Machine-learning estimates, not calculations

Compound; Functional; Remark; Ideal work of separation [J/m²]
film of cubic LiZn(111) on cubic PbF2(111); estimated r2SCAN+rVV10; this method failed a lab check: work of separation; 1.13
Fm-3m PbS(100) on C2/m Ga4GeO8(001); estimated r2SCAN+rVV10; -; 0.76
film of cubic Pd(100) on hexagonal Ti2AlC(0001); estimated r2SCAN+rVV10; -; 5.83
film of triclinic CaGe2O5(010) on cubic K2Se(111); estimated r2SCAN+rVV10; -; 0.43
film of HfO2(100) [Pca2_1] on tetragonal NiSi3P4(102); estimated r2SCAN+rVV10; -; 1.03
film of tetragonal Mo2B(211) on cubic SrTiO3(100); estimated r2SCAN+rVV10; this method failed a lab check: work of separation; 2.17
film of cubic SrPd2(110) on cubic MgCu2(110); estimated r2SCAN+rVV10; -; 2.97
Zn(0001)/BiOCl(001) (matlockite type); estimated r2SCAN+rVV10; this method failed a lab check: a work of adhesion's change between two substrates; 0.27
film of orthorhombic ZrPtGe(001) on hexagonal Zn(0001); estimated r2SCAN+rVV10; -; 2.24
P6/mmm LaZn5(0001) on I4/mmm TiAl3(001); estimated r2SCAN+rVV10; -; 3.08
film of cubic PaIr3(110) on tetragonal ZnSnP2(101); estimated r2SCAN+rVV10; this method failed a lab check: work of separation; 3.31
C2/c MgGeO3(110) on P21/c HfO2(111); estimated r2SCAN+rVV10; -; 1.24